Machine-learning estimates:

We ran ML-r2SCAN+rVV10 on cubic TaIr<sub>3</sub> (100) on hexagonal Co (0001) (remark: this method failed a lab check) and found that its ideal work of separation is 5.23 J m-2.
We ran ML-HSE06 on Al1 As1 In2 Se3 in P222<sub>1</sub>, No. 17 and found that its electronic dielectric constant is 7.05.
We ran ML-r2SCAN+rVV10 on Lu-Mg-O-N glass (cation ratio Lu:Mg = 73:27, N/(N+O) = 0.53) (remark: a learned potential made the glass) and found that its formation energy relative to the pure elements is -2.32 eV per atom.
We ran ML-r2SCAN+rVV10 on AlGeZrO<sub>x</sub> glass (Al:Ge:Zr = 67:26:7) (remark: a learned potential made the glass) and found that its formation energy relative to the pure elements is -2.82 eV per atom.
When the single-layer MoS<sub>2</sub>/TaN (110) interface is calculated with ML-r2SCAN+rVV10, the unrelaxed W<sub>sep</sub> is 1.71 J m-2.
When ScHfO<sub>x</sub> glass (Sc:Hf = 64:36) is calculated with ML-r2SCAN+rVV10 (remark: a learned potential made the glass), the material density is 6.15 g cm⁻³.
We ran ML-r2SCAN on Ag1 Ba4 Mg2 Nd1 O24 Ti8 in Pm, No. 6 and found that its bulk modulus K is 133 GPa.
We ran ML-r2SCAN with HSE06's shift on amorphous Si74La13Mg7P6 oxide (remark: a learned potential made the glass; this method failed a lab check) and found that its predicted optical band gap E<sub>g</sub> from the Tauc plot is 6.72 eV.
When Br10 Mn2 O1 Rb4 in I4/mmm, No. 139 is calculated with ML-r2SCAN+rVV10, the predicted electronic band gap is 0.31 eV.
We ran ML-r2SCAN+rVV10 on Ta6Fe3Ag4Se19 in C2/m and found that its ΔE<sub>f</sub> is -0.62 eV per atom.
When Te–Se glass (3 at.% Te and 97 at.% Se) is calculated with ML-r2SCAN+rVV10 (remark: a learned potential made the glass), the material density is 4.24 g cm⁻³.
We ran ML-r2SCAN+rVV10 on tetragonal FePt (100) on orthorhombic FeSe<sub>2</sub> (101) (remark: this method failed a lab check) and found that its ideal work of separation is 2.32 J m-2.